Learned estimates of DFT results for real and hypothetical materials

ML-r2SCAN+rVV10 with HSE06 band edges run on 4H SiC(0001)A on a GaSb(100) substrate finished: valence band offset of SiC with respect to GaSb = -1.51 eV
ML-r2SCAN+U+rVV10 run on MnPdSeO6 (space group P-31c) finished: E_form = -1.00 eV/atom
ML-HSE06 run on Cd₃Se₂S (space group Cc), point defect F_Se (remark: further charges may be stable) finished: donor level (0/1+) above E_v = 1.69 eV
ML-r2SCAN+rVV10 run on Mo(110)/PtSi(210) interface (remark: this method failed a lab check) finished: interface separation energy = 3.75 J m⁻²
ML-HSE06 with spin–orbit coupling run on InₓAl₁₋ₓN (x = 0.125)/In₀.₁₂₅Al₀.₆₂₅Ga₀.₂₅N interface, (0001) orientation, at the in-plane lattice constant of AlN (remark: this method failed a lab check) finished: conduction band offset of In₀.₁₂₅Al₀.₆₂₅Ga₀.₂₅N with respect to In₀.₁₂₅Al₀.₈₇₅N = -0.32 eV
ML-r²SCAN run on B solute in Au at 400 K finished: Gibbs free energy of grain boundary segregation = -0.29 eV
ML-r²SCAN run on ordered Ta₀.₂₅Nb₀.₇₅TiTlO₅ (space group Pm) finished: E_form = -2.72 eV/atom
ML-r²SCAN run on Ra₄Y₁₇W₁₇ (space group P3m1) finished: E_form = 0.12 eV/atom